Estimates, from a fitted model

Columns: ML-estimated modulus of elasticity [GPa]; ML-estimated melting point [K]; ML-estimated formation enthalpy [eV/atom]
Si₀.₄₄As₀.₅₆ is 79 1100 -0.12
Pt₃.₃₉Rh₀.₆₁ is 190 1800 0.02
Cs5NaReC2N7 is 32 920 -0.43
Nb0.48V0.52Ga is 220 1600 -0.34
TaPt is 320 2600 -0.65
HfNiSb is 160 1800 -0.67
Zr₀.₉₈Hf₀.₀₂I₃ is 24 870 -1.12
DyHfNbWTiC₅ is 390 2900 -0.71
PrPt3 is 170 2100 -0.81
VSn is 160 1500 -0.17
Ca₀.₈₈Fe₀.₁₂O is 170 2100 -3.03
Ti₆AlSiGe₄ is 220 1900 -0.71
HfTaCoC₃ is 380 2400 -0.55
Ce₃Ga₂ is 61 1200 -0.56
Nb3Co is 230 1800 -0.09
CeIr₂NbS₇ is 110 1600 -1.08